This document contains no calculations or measurements, only machine-learned estimates of what each named method would give. Some random noise has been added.

This section concerns the In_Ge–Naᵢ pair in tetragonal GeO₂, whose binding energy (neutral defects, isolated defects minus complex) in ML-estimated HSE06 hybrid DFT is 3.8 eV.
The table lists the ML-estimated r2SCAN meta-GGA interfacial segregation energy for the Al_i defect at the interface of tin on germanium (001) (remark: an idealized interface) as about -2.55 eV.
Property: interface segregation energy (referenced to the dopant inside the semiconductor, negative if the best interface site attracts it); system: the hafnium digermanide (C49)/silicon (001) heterointerface hosting the Mn interstitial (remark: an idealized interface); ML-estimated r2SCAN meta-GGA value: about -2.1 eV.
The best-site segregation energy (interface minus semiconductor interior) that ML-estimated r2SCAN meta-GGA assigns to Al substituting for Si where TiAl2 meets silicon (001) (remark: an idealized interface) is -1.0 eV.
If you need the pair binding energy (positive = bound) for neutral pair from neutral constituents for interstitial Ag next to interstitial Al in 2H-WSe2 (P63/mmc), ML-estimated HSE06 hybrid DFT gives about 0.8 eV.
Checked the ML-estimated r2SCAN+rVV10 work of separation for tungsten trioxide (001) coated with platinum (111), with 2.8e14 H atoms per square centimetre at the boundary (remark: this method failed a lab check: a work of adhesion's change between two substrates) and got 0.6 J/m^2.
